Please note that all values here are machine-learned estimates of the indicated method's results, not actual calculations or measurements. Some random noise has been added.

The surrogate HSE06 prediction for the binding energy (cost of moving the two defects far apart, all species neutral) of substitutional Co on the Sr site and an extra Zn atom between lattice sites side by side in SrTiO3 is about 3.7 eV.
Surrogate HSE06 | the Zn_i defect in the first coordination shell of Hf at an interstitial site in rock-salt MgO | association energy (energy released on pairing, with all species neutral) | 3.57 eV
The value we adopt for the surrogate HSE06 binding energy of the H_S substitutional defect as a nearest neighbour of the H interstitial in bulk 2H-MoS2 (remark: all defects neutral) is about 1.4 eV.
We report the surrogate HSE06 neutral binding energy (referenced to the two isolated neutral defects, positive if pairing is favoured) for Nb occupying one Zn site directly beside substitutional As on the Te site in zinc-blende ZnTe as about 2.6 eV.
As for one Ti atom in an interstitial position and a single S atom replacing O side by side in cuprite Cu2O, the complex binding energy (sum of the two neutral formation energies minus that of the neutral pair) with surrogate HSE06 comes out at 0.20 eV.
